Estimated by a model fitted to DFT

[ML-HSE06] crystalline InGaZnO4, with Ga and Zn ordered in rows, As_Ga-H_i complex: binding energy associated with As_Ga(0) + H_i(+1) → As_Ga–H_i(+1) = 0.5 eV
[ML-estimated HSE06] silicon, first-neighbour pair formed by substitutional Se on the Si site and the Ni-on-Si substitution: defect-pair binding energy for Ni_Si(-1) + Se_Si(+1) → Ni_Si–Se_Si(0) = 1.47 eV
[estimated HSE06] zinc-blende GaAs, complex of a C_i interstitial and interstitial H: complex binding energy with E_F at the conduction band's bottom = 1.34 eV
[ML-estimated HSE06] HfZrO4 (space group Pc), first-neighbour pair formed by substitutional Re on the Zr site and C on the Hf sublattice, an ordered alloy: binding energy (positive if they attract) (between neutral defects) = 0.57 eV